ML-r2SCAN+rVV10 predicts that K2Ir(OH)6 (P-1) has a magnetization of 0.06 T.
ML-r2SCAN meta-GGA gives Mg2Sc3Cu2Pd6 (P4/nmm) a magnetization of 0.02 T.
ML-r2SCAN meta-GGA predicts that CrBPd4Ga2 (P4/mmm) has a magnetization of 0.01 T.
ML-r2SCAN+U gives CsCr2TiO8 (Pm) a magnetization of 0.05 T.
ML-r2SCAN+U gives Sr3MgBe6CoF23 (F222) a magnetization of 0.11 T.
ML-r2SCAN+rVV10 predicts that La2NiPtTe6 (P2_1/c) has a magnetization of 0.01 T.
ML-r2SCAN+rVV10 predicts that C10H10CoN12O2 (P2_1/c) has a magnetization of 0.09 T.
ML-r2SCAN meta-GGA gives BaCuVO4F (C2/c) a magnetization of 0.00 T.
ML-r2SCAN meta-GGA predicts that MgCrO4 (I4_1md) has a magnetization of 0.14 T.
ML-r2SCAN meta-GGA gives Bi3Rh3Ni11 (Pn-3) a magnetization of 0.34 T.
ML-r2SCAN meta-GGA gives Pm5Cu6 (Cmmm) (remark: 4f moments left out) a magnetization of 0.03 T.
ML-r2SCAN+U gives Sc3FeC4O8 (P-1) a magnetization of 0.00 T.